Estimates, from a fitted model

For each compound: ML-estimated thermal conductivity [W/(m K)]; ML-estimated enthalpy of formation from the elements [eV/atom]; ML-estimated Young's modulus E [gigapascals]; ML-estimated highest optical phonon frequency [wavenumbers]; ML-estimated bulk modulus [GPa]
Cu3SnO: 20.3 -0.39 76 414 95
Fe2P3: 12.2 -0.46 321 498 168
Na0.8Ag0.2InSe2: 0.88 -0.83 34.0 244 28.9
Li0.96Ag0.04InSe2: 3.36 -0.96 38.9 344 36.1
TlEu5O8: 2.79 -3.11 138 550 132
SmFeSe2O: 1.72 -1.79 83 445 70
Ag0.97Cu0.03Br: 0.66 -0.51 23.7 104 37.6
Yb3NbO7: 1.59 -3.53 197 817 154
Hg4GeS6 (space group Cc): 0.59 -0.29 45.7 389 40.8
Er2C2O7: 2.35 -2.77 138 1565 124
Sc0.5Al0.5N: 14.5 -1.83 281 741 177
TiBr: 3.35 -1.08 51 263 34.3
CeCd2Si2: 7.1 -0.40 103 347 75
Cs3Ag8S6: 0.319 -0.52 33.3 259 34.0
Sm3MnInS7: 1.01 -1.80 80 375 65
Ge0.85Si0.15O2: 6.4 -2.13 86 1042 60
RbPb2Cl5: 0.472 -1.50 23.7 218 18.6
RbHoSiSe4: 0.94 -1.43 33.8 417 24.4
Ba0.0736Ta0.8464As: 3.83 -0.61 183 280 133
CaCu2P2: 18.6 -0.68 128 355 88
Cd0.8Mg0.2O: 5.2 -1.67 146 423 148
LiY0.4Dy0.6F4: 3.91 -4.04 93 489 82
Nb0.85V0.15P (space group P-6m2): 14.6 -1.01 302 420 197
YNiP: 15.2 -1.28 164 317 117